| Formula | Functional | Remark | Result |
|---|---|---|---|
| SiGe (50% Ge)/SiGe (46.875% Ge), coherently strained to (001)-oriented Si0.25Ge0.75 | ML-HSE06 + SOC | this method failed a lab check | E_v(Si0.5Ge0.5) - E_v(Si0.53125Ge0.46875) 0.01 eV |
| In0.8125Al0.0625Ga0.125As/AlGaSb (81.25% Al), coherently strained to (110)-oriented In0.75Al0.25As | ML-HSE06 + SOC | this method failed a lab check | E_v(In0.8125Al0.0625Ga0.125As) - E_v(Al0.8125Ga0.1875Sb) -0.48 eV |
| InAlAs (25% In)/In0.5Al0.3125Ga0.1875As, coherently strained to (001)-oriented InP | ML-HSE06 + SOC | this method failed a lab check | E_v(In0.25Al0.75As) - E_v(In0.5Al0.3125Ga0.1875As) -0.15 eV |
| InP/In0.25Al0.5625Ga0.1875As0.875Sb0.125, coherently strained to (001)-oriented InP | ML-HSE06 + SOC | this method failed a lab check | E_v(InP) - E_v(In0.25Al0.5625Ga0.1875As0.875Sb0.125) -0.36 eV |
| SiGe (87.5% Ge)/ZnSe, coherently strained to (110)-oriented Si0.875Ge0.125 | ML-HSE06 + SOC | this method failed a lab check | E_v(Si0.125Ge0.875) - E_v(ZnSe) 1.48 eV |
| In0.75Al0.0625Ga0.1875P/InAlAs (81.25% In), coherently strained to (001)-oriented InP | ML-HSE06 + SOC | this method failed a lab check | E_v(In0.75Al0.0625Ga0.1875P) - E_v(In0.8125Al0.1875As) -0.38 eV |
| InAlP (56.25% In)/InAsP (62.5% P), coherently strained to (110)-oriented GaAs | ML-HSE06 + SOC | this method failed a lab check | E_v(In0.5625Al0.4375P) - E_v(InAs0.375P0.625) -0.71 eV |
| AlAsP (62.5% P)/In0.25Al0.125Ga0.625As0.875Sb0.125, coherently strained to (001)-oriented GaAs | ML-HSE06 + SOC | this method failed a lab check | E_v(AlAs0.375P0.625) - E_v(In0.25Al0.125Ga0.625As0.875Sb0.125) -1.03 eV |